Surrogate-model predictions

Q: What does ML-predicted HSE06 give for the V_Mg-V_O pair in rock-salt MgO?
A: The binding energy (positive if they attract) (between neutral defects) is 7.04 eV.

Q: What does estimated r2SCAN give for P migration by the vacancy mechanism in Al2O3 in C2/m (θ-phase, on O's site, paired with a vacancy of O, charge +1)?
A: The migration barrier is 2.78 eV.

Task: estimate the surrogate r2SCAN result for the +2 state of interstitial Ni atoms in ZnS (zinc-blende).
Answer: rate-limiting migration barrier 0.7 eV

Q: What does surrogate HSE06 give for Be at an interstitial site and Zr substituting for Al on neighbouring sites in zinc-blende AlAs?
A: The binding energy (positive if they attract) (Zr_Al(+1) + Be_i(0) → Zr_Al–Be_i(+1)) is 0.56 eV.